At the ML-HSE06 hybrid DFT level, cubic manganese thiochromite [#227] shows a clamped-ion dielectric permittivity ε(∞) of 7.3.
According to ML-r2SCAN meta-GGA, orthorhombic HgP2 [#33] has a clamped-ion dielectric permittivity ε(∞) of 11.
According to ML-r2SCAN meta-GGA, tetragonal Cd2HgMg2Te5 [#119] has an ion-clamped dielectric constant (r²SCAN) of 7.1.
At the ML-HSE06 hybrid DFT level, tetragonal CoBaF4 [#88] shows a clamped-ion dielectric permittivity ε(∞) of 2.2.